Machine-learning estimates, not calculations

- I4/mcm Cr5B3(001) on P21/c XeF4(10-2): surrogate r2SCAN+rVV10 (remark: this method failed a lab check: work of separation) ideal work of separation (W_sep) 5.99 J m-2
- film of TaNi2 (112) [I4/mmm] on gallium nitride (10-10) [P6_3mc]: surrogate r2SCAN+rVV10 (remark: this method failed a lab check: work of separation) ideal work of separation (W_sep) 2.88 J m-2
- P-1 Fe3Al2Si3(001) on I4/mmm La2O2Te(101): surrogate r2SCAN+rVV10 ideal work of separation (W_sep) 1.39 J m-2
- film of cadmium sulfide (11-20) [P6_3mc] on rubidium oxide (110) [Fm-3m]: surrogate r2SCAN+rVV10 ideal work of separation (W_sep) 0.92 J m-2
- film of PbTi3O7 (001) [P2_1/m] on chromium tribromide (0001) [R-3]: surrogate r2SCAN+rVV10 ideal work of separation (W_sep) 0.36 J m-2
- I-42d CuGaTe2(110) on I-42m Cu2CdGeTe4(110): surrogate r2SCAN+rVV10 ideal work of separation (W_sep) 0.72 J m-2
- Pm-3m ScPt(111) on Pm-3m CsCl(110): surrogate r2SCAN+rVV10 (remark: this method failed a lab check: work of separation) ideal work of separation (W_sep) 0.71 J m-2
- film of copper monotelluride (001) [Pmmn] on silver pertechnetate (101) [I4_1/a]: surrogate r2SCAN+rVV10 (remark: this method failed a lab check: work of separation) ideal work of separation (W_sep) 0.45 J m-2
- Fm-3m Co(111) on F-43m AlSb(110): surrogate r2SCAN+rVV10 (remark: this method failed a lab check: work of separation) ideal work of separation (W_sep) 2.04 J m-2
- film of YCo5 (10-10) [P6/mmm] on lead (100) [Fm-3m]: surrogate r2SCAN+rVV10 ideal work of separation (W_sep) 2.37 J m-2
- Fm-3m PaAs(100) on Pm-3m ThRh3(100): surrogate r2SCAN+rVV10 ideal work of separation (W_sep) 5.25 J m-2
- P63/mmc V2AlC(0001) on Pm-3m Sr3SnO(100): surrogate r2SCAN+rVV10 ideal work of separation (W_sep) 2.17 J m-2
- film of thorium dioxide (110) [Fm-3m] on strontium dialuminate (110) [C2/c]: surrogate r2SCAN+rVV10 ideal work of separation (W_sep) 2.17 J m-2
- Pm-3m YbIn(110) on P-6m2 TaN(10-11): surrogate r2SCAN+rVV10 ideal work of separation (W_sep) 2.87 J m-2
- palladium (001)/tin monoxide (001) (litharge type) interface: surrogate r2SCAN+rVV10 (remark: this method failed a lab check: a work of adhesion's change between two substrates) separation work 2.28 J m-2
- film of ThRh3 (111) [Pm-3m] on potassium sulfate (100) [Pnma]: surrogate r2SCAN+rVV10 (remark: this method failed a lab check: work of separation) ideal work of separation (W_sep) 0.8 J m-2
- film of tantalum (111) [Im-3m] on copper (100) [Fm-3m]: surrogate r2SCAN+rVV10 ideal work of separation (W_sep) 3.62 J m-2
- film of discandium carbide (0001) [P-3m1] on calcium telluride (100) [Fm-3m]: surrogate r2SCAN+rVV10 (remark: this method failed a lab check: work of separation) ideal work of separation (W_sep) 1.01 J m-2
- film of TbMg (110) [Pm-3m] on gallium nitride (110) [F-43m]: surrogate r2SCAN+rVV10 (remark: this method failed a lab check: work of separation) ideal work of separation (W_sep) 2.7 J m-2
- I4/mcm Hf2Si(101) on Cmcm BaPd(111): surrogate r2SCAN+rVV10 ideal work of separation (W_sep) 2.25 J m-2
- film of HfMo2 (110) [Fd-3m] on gallium nitride (100) [F-43m]: surrogate r2SCAN+rVV10 (remark: this method failed a lab check: work of separation) ideal work of separation (W_sep) 5.26 J m-2
- P63/mmc NiSb(10-10) on P4/nmm ZrS(001): surrogate r2SCAN+rVV10 ideal work of separation (W_sep) 0.59 J m-2
- film of ditantalum silicide (211) [I4/mcm] on silicon disulfide (110) [Ibam]: surrogate r2SCAN+rVV10 (remark: this method failed a lab check: work of separation) ideal work of separation (W_sep) 0.87 J m-2
- P-6m2 MoP(0001) on Pm-3m NdB6(111): surrogate r2SCAN+rVV10 ideal work of separation (W_sep) 3.57 J m-2
- film of strontium (0001) [P6_3/mmc] on vanadium nitride (100) [Fm-3m]: surrogate r2SCAN+rVV10 ideal work of separation (W_sep) 1.31 J m-2
- Pm-3m MgAu(100) on I-4 ZnGa2S4(100): surrogate r2SCAN+rVV10 (remark: this method failed a lab check: work of separation) ideal work of separation (W_sep) 1.18 J m-2
- Sr(111) on MoN(10−11) (δ-MoN structure): surrogate r2SCAN+rVV10 (remark: this method has passed no lab check, and failed one on pairs that react) separation work 2.27 J m-2
- film of niobium monoxide (100) [Pm-3m] on cadmium sulfide (10-10) [P6_3mc]: surrogate r2SCAN+rVV10 (remark: this method failed a lab check: work of separation) ideal work of separation (W_sep) 1.68 J m-2
- film of NbAu2 (10-10) [P6/mmm] on yttrium disilicide (001) [I4_1/amd]: surrogate r2SCAN+rVV10 ideal work of separation (W_sep) 4.01 J m-2
- P42/mnm MoO2(101) on C2/m Sr2Ru3O10(100): surrogate r2SCAN+rVV10 ideal work of separation (W_sep) 1.69 J m-2
- film of platinum (111) [Fm-3m] on PrPt2 (100) [Fd-3m]: surrogate r2SCAN+rVV10 ideal work of separation (W_sep) 3.95 J m-2
- film of RbLuO2 (10-14) [R-3m] on SrMg2As2 (0001) [P-3m1]: surrogate r2SCAN+rVV10 ideal work of separation (W_sep) 0.85 J m-2